Estimates, from a fitted model

Table. ML-estimated band-gap energy [eV].
Rb0.9Cs0.1Br (space group Fm-3m) | 6.88
Zn0.9Al0.1O | 3.49
Ag2MoSe4 | 1.35
ZnSO3 | 5.38
CsGa(SeO4)2 | 4.67
Li0.78InAg0.22Se2 | 1.91
LaErO2.8Te0.2 | 3.66
CsSmSi0.05Ge0.95S4 | 3.24
Mo0.15Si2.85Bi3O10.5 | 3.54
Na2Mg(SiTe3)2 | 1.79
Se0.9S0.1 | 1.96
RbTa3Ir1.4Te0.6O12 | 2.68
Ca2ZnO2Cl2 | 4.21
Ba3Dy2As4Se16 | 1.57
Zn3B2S6 | 3.39
SbCoO4 | 1.94